Estimates, from a fitted model

Columns: ML-estimated elastic modulus E [GPa]; ML-estimated energy of formation [eV atom⁻¹]; ML-estimated coefficient of thermal conductivity [W/mK]; ML-estimated Debye temperature [K]
Ti0.66W0.34C | 523, -0.74, 28.7, 756
Rb1.8Li0.2NiO2 | 31.1, -1.4, 1.67, 213
P6H4O4N4Mo | 53, -1.0, 5.1, 367
CoLaSb | 93, -0.76, 1.76, 247
AlSnNb | 175, -0.34, 7.5, 355
Sc5Si4 | 150, -0.9, 3.56, 498
NaCdPSe4 | 27.7, -0.61, 0.95, 174
V3Ti2B4N (Fm-3m, No. 225) | 470, -1.0, 40.5, 868
Mn0.9Fe0.1 | 179, -0.06, 7.7, 424
Re3Ge5.78Ga1.22 | 271, -0.11, 11.8, 415
NiLiAs | 78, -0.52, 12.1, 307
P3Ti5 | 206, -1.2, 6.3, 476
SnZr2Si (P63/mmc, No. 194) | 171, -0.8, 24.1, 372
Ta1.43Mn1.57 (P63/mmc, No. 194) | 270, -0.15, 21.5, 369
Sn2Ge (Fddd, No. 70) | 68, 0.01, 13.7, 239
AuGaNb2Mn3Rb | 98, -0.16, 6.3, 245
MoRuV | 262, -0.14, 18.3, 406
Hf2YS | 137, -1.1, 15.2, 254
V2BSe | 252, -0.76, 24.0, 534
Ti0.8V0.2C | 471, -0.9, 31.6, 907
Y4Gd2Ge6O21 | 137, -2.9, 2.83, 426
MnLiAs4H12 | 22.5, -0.09, 2.52, 249
Yb1.7Sc0.3Si2O7 | 191, -3.5, 4.00, 508
H8C3O2N2 | 25.6, -0.38, 2.65, 380
Al3Co0.52Cu1.48 (P-3m1, No. 164) | 180, -0.30, 52, 495
Rb0.05K0.95BrO3 | 29.9, -0.75, 1.11, 241
TaNbMo | 188, -0.12, 60, 307
MgLi2Si | 83, -0.32, 3.78, 566
Ni10Zr2Ho (P4/nmm, No. 129) | 196, -0.43, 20.7, 389
O4RuSi | 226, -2.1, 12.7, 597
BTaH9Al3 | 80, -0.16, 5.2, 446
Sn2Cu2Zr | 125, -0.35, 16.4, 283